Machine-learning estimates, not calculations

P213 PtAl(111) on R-3m TlBiS2(0001) by surrogate r2SCAN+rVV10 (remark: this method failed a lab check: work of separation) → interface separation energy 1.2 J m-2
film of Sr₂Sn(100) (Pnma) on BiGaO₃(100) (Pcca) by surrogate r2SCAN+rVV10 → interface separation energy 1.6 J m-2
Sn-ended Ti₂SnC(0001) (211 MAX type)/Pb(111) interface by surrogate r2SCAN+rVV10 (remark: this method has passed no lab check, and failed one on pairs that react) → work of interfacial separation per unit area 1.1 J m-2
film of PdHg(101) (P4/mmm) on YAg(100) (Pm3̄m) by surrogate r2SCAN+rVV10 → interface separation energy 3 J m-2